Predictions of a model fitted to DFT for possibly hypothetical materials:

Crystal & Symmetry & System & Functional & Remark & Result \\
\hline
Tc3Ta on amorphous ZrO2 & - & - & ML-r2SCAN & a learned potential made the glass; this method failed a lab check & effective work function 4.1 eV \\
SnKAs & P6522 & - & ML-r2SCAN & - & shear modulus 16 GPa \\
HfS3 (001)/Ca4As2O (001) & - & - & ML-r2SCAN+rVV10 with HSE06 band edges & - & valence offset (film less substrate) -1.4 eV \\
Ge2SiS6 & I-42d & - & ML-r2SCAN+rVV10 & - & estimated band gap 2.8 eV \\
BaS (100)/GeS (001) & - & - & ML-r2SCAN+rVV10 with HSE06 band edges & - & valence offset (film less substrate) -1.0 eV \\
SiGe (Ge fraction 0.53125)/Al0.5Ga0.5As0.5P0.4375Sb0.0625 heterojunction, coherently strained to (001)-oriented Si & - & - & ML-HSE06+SOC & this method failed a lab check & hole barrier from the first layer into the second 0.4 eV \\
Ir (111)/MgB2 (10−11) (aluminium diboride structure) & - & - & ML-r2SCAN+rVV10 & this method failed a lab check & work of separation 4.0 J/m² \\
Co(0001) on HfC(110) (rock salt structure) & - & - & ML-r2SCAN+rVV10 & this method failed a lab check & work of separation 4.4 J/m² \\
WMg5Sr9S21 & Cm & neutral vacancy on the sulfur sublattice, at the S-rich extreme & ML-r2SCAN+U & - & formation energy 0.1 eV \\
TaNi2 (001)/ZnSiN2 (010) & - & - & ML-r2SCAN+rVV10 & this method failed a lab check & work of separation 2.9 J/m² \\
melt-quenched amorphous As0.43Te0.57 & - & - & ML-r2SCAN+D3 & a learned potential made the glass & estimated gap without tail states 1.0 eV \\
CdS0.875Te0.125/Hg0.625Cd0.375S0.875Te0.125 on ZnTe(001) & - & - & ML-HSE06+SOC & this method failed a lab check & electron barrier from the first layer into the second -0.7 eV \\
InAlP (In fraction 0.75)/ZnTe heterojunction, coherently strained to (001)-oriented InAs & - & - & ML-HSE06+SOC & this method failed a lab check & electron barrier from the first layer into the second 0.8 eV \\
RhInO3 perovskite(001) surface & - & from the bulk band edges & ML-r2SCAN & - & ionization energy 5.0 eV \\
ZnAs2F12 & P-1 & Zn migration by the vacancy mechanism, charge: 2, path: the easiest & ML-r2SCAN+rVV10 on a learned potential's paths & - & migration barrier 1.5 eV \\
TlPd5Co2As2(211) surface & I-4 & - & ML-PBEsol & - & work function 4.6 eV \\